Provenance: each value below was estimated by a machine-learned model emulating the named method, and none was calculated or measured. Some random noise has been added.

The ML-predicted HSE06 functional places the binding energy (positive if they attract) (between neutral defects) for the Ru_{i}–O_{C} center in 4H-silicon carbide at 2.7 eV.
ML-predicted HSE06 puts the binding energy (positive if they attract) (between neutral defects) for Sc in an interstitial position neighboring a H substitutional on O in quartz (SiO2) (P3221) at 2.47 eV.
Evaluating the binding energy (positive if they attract) (between neutral defects) for the Be_Al-N_As associate in zinc-blende AlAs with ML-predicted HSE06 gives 0.17 eV.
The binding energy (positive if they attract) (between neutral defects) for the Cr interstitial complexed with the Sc interstitial (Cr_i–Sc_i) in monoclinic HfO2, according to ML-predicted HSE06, is about 0.2 eV.
When Sb_{O}-Vac_{Y} in cubic yttrium(III) oxide is treated with ML-predicted HSE06, the E_bind (positive = bound) for neutral pair from neutral constituents is 6.76 eV.
[ML-predicted HSE06] The binding energy (neutral defects, positive = bound) for a Bi atom occupying an O lattice site adjacent to a Cl atom occupying an O lattice site (BiO–ClO) in sinoite (N2OSi2) is 3.1 eV.
